| compound | symmetry | case | theory | result |
|---|---|---|---|---|
| rhombohedral ZnFeGe(AsO4)3 | R3c, rhombohedral | at 300 K | ML-r²SCAN+U | phonon thermal diffusivity 1.0 mm²/s |
| trigonal CaZrTeO6 | P-31c, trigonal | - | ML-r2SCAN | maximum polar-mode LO frequency ωLO 725 cm^-1 |
| tetragonal Mg8Hg7CdSi16As32 | I-4, tetragonal | - | ML-r2SCAN | 11 component of the elastic stiffness tensor in Voigt notation 105 GPa |
| monoclinic Ge4H4IN2O3Rb | P21/c, monoclinic | - | ML-r²SCAN+rVV10 | density-of-states mass md* for holes 6 m0 |